Task: estimate the ML-HSE06 hybrid DFT result for cubic K4(O2)6Cl in Im-3.
Answer: predicted band gap 1.3 eV

Task: estimate the ML-HSE06 hybrid DFT result for Ag2Cd3Cl8 in C2/m.
Answer: predicted band gap 3.7 eV

Q: What does ML-HSE06 hybrid DFT give for SrPd4Sn6 in I-42m?
A: The predicted band gap is 0.0 eV.

Q: What does ML-HSE06 hybrid DFT give for rhombohedral ordered Rh2As0.8P0.2 in R-3m?
A: The predicted band gap is 0.0 eV.

Task: estimate the ML-HSE06 hybrid DFT result for rhombohedral MgNiC in R3m.
Answer: predicted band gap 0.0 eV

Task: estimate the ML-HSE06 hybrid DFT result for rhombohedral Ca3Sc4O9 in R32.
Answer: predicted band gap 5.3 eV

Task: estimate the ML-HSE06 hybrid DFT result for orthorhombic AgSc2O2(PO4) in P2_12_12_1.
Answer: predicted band gap 4.5 eV

Task: estimate the ML-HSE06 hybrid DFT result for monoclinic Sr4Hf4Co4SiPb5O25 in P2_1.
Answer: predicted band gap 2.8 eV

Task: estimate the ML-HSE06 hybrid DFT result for Mg4Zn2CdHgSe8 in I-42m.
Answer: predicted band gap 2.3 eV

Q: What does ML-HSE06 hybrid DFT give for rhombohedral Y16Dy15AlO48 in R3 (remark: 4f levels left out)?
A: The predicted band gap is 5.7 eV.

Q: What does ML-HSE06 hybrid DFT give for Cd9O2S7 in P-4m2?
A: The predicted band gap is 1.5 eV.

Q: What does ML-HSE06 hybrid DFT give for monoclinic Cs2SiB4S9 in C2?
A: The predicted band gap is 3.7 eV.

Q: What does ML-HSE06 hybrid DFT give for triclinic C8Li8N4O2 in P-1?
A: The predicted band gap is 4.5 eV.

Task: estimate the ML-HSE06 hybrid DFT result for monoclinic C14H13Ge3O in P2_1.
Answer: predicted band gap 3.2 eV

Q: What does ML-HSE06 hybrid DFT give for cubic Mn4Cu3BiS3O9 in Im-3?
A: The predicted band gap is 0.6 eV.

Q: What does ML-HSE06 hybrid DFT give for orthorhombic GeBrF in Pna2_1?
A: The predicted band gap is 4.3 eV.

Q: What does ML-HSE06 hybrid DFT give for orthorhombic LiCdSn2Po4Te4 in Pbam?
A: The predicted band gap is 0.0 eV.

Task: estimate the ML-HSE06 hybrid DFT result for Rb10Cd5Hg2Ge3F30 in Pma2.
Answer: predicted band gap 3.2 eV

Q: What does ML-G0W0 with spin-orbit coupling give for cubic Na3VSe4 in P-43m?
A: The predicted band gap is 3.3 eV.

Task: estimate the ML-HSE06 hybrid DFT result for K2(SH)I in P21/m.
Answer: predicted band gap 4.7 eV

Q: What does ML-HSE06 hybrid DFT give for monoclinic NiGa2CoO6 in C2/c?
A: The predicted band gap is 2.1 eV.

Task: estimate the ML-HSE06 hybrid DFT result for rhombohedral Ca2(BS3)F in R-3c.
Answer: predicted band gap 3.9 eV

Task: estimate the ML model of an optimally tuned hybrid with spin-orbit coupling result for trigonal ordered AlSe0.5S0.5 in P3m1.
Answer: predicted band gap 2.3 eV

Q: What does ML-HSE06 hybrid DFT give for tetragonal LiBrF4 in P4/nmm?
A: The predicted band gap is 4.8 eV.

Task: estimate the ML-HSE06 hybrid DFT result for monoclinic Ca12HIBr4N6 in C2/c.
Answer: predicted band gap 3.4 eV

Q: What does ML-HSE06 hybrid DFT give for VRh5Ir6 in Immm?
A: The predicted band gap is 0.0 eV.

Task: estimate the ML-HSE06 hybrid DFT result for rhombohedral CoTi3Se6 in R-3.
Answer: predicted band gap 0.0 eV

Task: estimate the ML-HSE06 hybrid DFT result for orthorhombic scandium tantalate in Pnc2.
Answer: predicted band gap 5.3 eV

Task: estimate the ML-HSE06 hybrid DFT result for triclinic Y15CdBi15SiO48 in P1.
Answer: predicted band gap 3.6 eV

Task: estimate the ML-HSE06 hybrid DFT result for monoclinic Sr2YScSe4 in P2/m.
Answer: predicted band gap 0.0 eV

Task: estimate the ML-HSE06 hybrid DFT result for trigonal GdBi6TlSn4Te15 in P3.
Answer: predicted band gap 0.9 eV

Q: What does ML-HSE06 hybrid DFT give for La4Mg12AlIn3As16 in P63mc?
A: The predicted band gap is 1.3 eV.